Machine-learning estimates, not calculations

Formula & Functional & Remark & Ideal work of separation (W$_{sep}$) [J m⁻²] \\
\hline
cubic BaNbO$_{3}$ (110) with a cubic Nb$_{3}$Ge (110) overlayer & ML-predicted r2SCAN+rVV10 & - & 2.1 \\
marcasite-type CuSe$_{2}$ (010) with a hexagonal Be (10$\bar{1}$0) overlayer & ML-predicted r2SCAN+rVV10 & - & 1.4 \\
c-BN (100) with a monoclinic NdS$_{2}$ (010) overlayer & ML-predicted r2SCAN+rVV10 & - & 1.4 \\
cubic CaTe (100) with a P-AuBr (001) overlayer & ML-predicted r2SCAN+rVV10 & - & 0.2 \\
I41/amd YSi2(001) on I41/amd HfSiO4(100) & ML-predicted r2SCAN+rVV10 & this method failed a lab check: work of separation & 0.7 \\
zinc-blende BeTe (100) with a hexagonal Ta$_{4}$AlC$_{3}$ (0001) overlayer & ML-predicted r2SCAN+rVV10 & this method failed a lab check: work of separation & 2.1 \\
hexagonal ScTe (10$\bar{1}$0) with a tetragonal Co$_{2}$B (110) overlayer & ML-predicted r2SCAN+rVV10 & - & 2.5 \\
rhombohedral NaNO$_{3}$ (11$\bar{2}$0) with a CsCl-type NdZn (110) overlayer & ML-predicted r2SCAN+rVV10 & this method failed a lab check: work of separation & 1.4 \\
δ-Ni$_{2}$Si (001) with a cubic ScAs (100) overlayer & ML-predicted r2SCAN+rVV10 & - & 2.1 \\
SnSe (010) (Cmcm) with a cubic CsPbBr$_{3}$ (100) overlayer & ML-predicted r2SCAN+rVV10 & - & 0.4 \\
monoclinic Zn$_{3}$Mo$_{2}$O$_{9}$ (001) with an orthorhombic Ag$_{3}$PSe$_{4}$ (010) overlayer & ML-predicted r2SCAN+rVV10 & - & 0.4 \\
1T-PtTe$_{2}$ (0001) with a hexagonal HfB$_{2}$ (0001) overlayer & ML-predicted r2SCAN+rVV10 & - & 2.4 \\